# Values estimated by a neural network for real and hypothetical materials (not calculations)

We ran ML-DFT-r2SCAN on CsInO$_6$SnTa in P4bm and found that its electrical resistivity at 300 K is 36 μΩ-cm.

We ran ML-DFT-r2SCAN on the rubidium cerium bismuth selenide Rb$_3$Ce$_2$BiSe$_6$ in C2/m and found that its predicted energy gap is 1.1 eV.

When the (211) surface of MnTi3Cu4 in Im-3m is calculated with ML-DFT-r2SCAN, the specific surface energy is 2.0 J/m^2.

When BaTiO3/BaZr0.25Ti0.75O3 on BaTiO3(001) is calculated with an ML model of a dielectric-dependent hybrid+SOC (remark: this method failed a lab check), the conduction-band offset (second layer minus the first layer) is -0.1 eV.

We ran ML-HSE06+SOC on InAs0.3125P0.6875/Zn0.4375Mg0.5625Se on InP(001) (remark: this method failed a lab check) and found that its conduction-band offset (second layer minus the first layer) is 0.7 eV.

We ran ML-DFT-r2SCAN on the (010) surface of Zn2Pt2Ag in Immm and found that its specific surface energy is 1.2 J/m^2.

When As$_3$O$_9$Sc in Pm is calculated with ML-DFT-r2SCAN, the electronic contribution to the dielectric constant from r2SCAN is 3.0.

We ran ML-DFT-r2SCAN on a Rh$_2$Sn contact on CdSe (000$\bar{1}$) and found that its interface energy per unit area is 0.7 J/m^2.

When In0.1875Ga0.8125As/CdSe on InP(001) is calculated with ML-HSE06+SOC (remark: this method failed a lab check), the valence-band offset (first layer minus the second layer) is 0.8 eV.

We ran ML-DFT-r2SCAN on the (110) surface of WFe3Si2 in P4/mmm and found that its specific surface energy is 2.4 J/m^2.

When HIn$_2$K$_5$LiNS$_5$ in P$\bar{1}$ (temperature: 300) is calculated with ML-r2SCAN+rVV10, the Tr(κ$_L$)/3 of the isotopically pure material at 300 K (BTE, r2SCAN functional) is 0.8 W/m-K.

When amorphous Y$_2$O$_3$-SiO$_2$ (molar ratio 73.9:26.1) is calculated with ML-r2SCAN+rVV10 (remark: a learned potential made the glass), the density is 4.8 g/cm3.

When the (0001) surface plane of bismuth cadmium telluride Bi$_2$CdTe$_4$ in R$\bar{3}$m is calculated with ML-DFT-r2SCAN, the ionization potential is 5.5 eV.

We ran ML-r2SCAN+D3 on amorphous Si$_{53}$As$_{24}$S$_{23}$ (remark: a learned potential made the glass) and found that its form. energy is -0.3 eV atom⁻¹.

We ran ML-DFT-HSE06 on the tungsten platinum zirconium oxide W$_{14}$Pt$_4$Zr$_{12}$O$_{35}$ in F23 and found that its predicted energy gap is 1.2 eV.

When holmium chromate in I4$_1$22 is calculated with ML-r2SCAN, quasi-harmonic to first order, the r²SCAN orientation-averaged coefficient of linear thermal expansion at 300 K is 4 ppm/K.